Machine-learning estimates (not simulated directly)

La6GeBi2PtSe10 in R-3m | ML-r2SCAN+rVV10 | predicted band gap 0.51 eV
TiAg3P4 in P-3m1 | ML-r²SCAN | predicted band gap 0.00 eV